Machine-learning estimates, not calculations

| formula | method | remark | result |
|---|---|---|---|
| Pnma YCuS2 (100) grown on Pbcn Rh2S3 (100) | estimated r2SCAN+rVV10 | - | work of separation per unit area 0.81 J/m² |
| P63/mmc Ti (0001) grown on Pnma SrRuO3 (100) | estimated r2SCAN+rVV10 | - | work of separation per unit area 4.65 J/m² |
| Pm-3m VTc (110) grown on Fm-3m KBr (100) | estimated r2SCAN+rVV10 | this method failed a lab check: work of separation | work of separation per unit area 0.45 J/m² |
| Pnma Nb2C (100) grown on Fm-3m ScSb (100) | estimated r2SCAN+rVV10 | - | work of separation per unit area 2.2 J/m² |
| B-terminated MgB2 (0001)–Nb (110) interface | estimated r2SCAN+rVV10 | this method has passed no lab check, and failed one on pairs that react | interface separation energy 7.09 J/m² |
| Fm-3m ZrN (100) grown on C2/m NbSb2 (20-1) | estimated r2SCAN+rVV10 | - | work of separation per unit area 1.57 J/m² |
| Fm-3m Au (110) grown on P6/mmm LaGa2 (10-12) | estimated r2SCAN+rVV10 | - | work of separation per unit area 2.94 J/m² |
| Sr-terminated SrMoO3 (001)–Ag (001) interface | estimated r2SCAN+rVV10 | this method has passed no lab check, and failed one on pairs that react | interface separation energy 1.02 J/m² |
| P4/nmm Ta2Se(001) on Fd-3m LaRu2(100) | estimated r2SCAN+rVV10 | - | work of separation per unit area 1.48 J/m² |
| P63/mmc Hf (0001) grown on R-3 MnTiO3 (01-12) | estimated r2SCAN+rVV10 | this method failed a lab check: work of separation | work of separation per unit area 3.22 J/m² |
| P-3m1 Zr5Te6 (11-20) grown on Fm-3m Cs2PbCl6 (110) | estimated r2SCAN+rVV10 | this method failed a lab check: work of separation | work of separation per unit area 1.47 J/m² |
| P4/mmm TaRu(101) on Pm-3m LuMg(100) | estimated r2SCAN+rVV10 | - | work of separation per unit area 3.22 J/m² |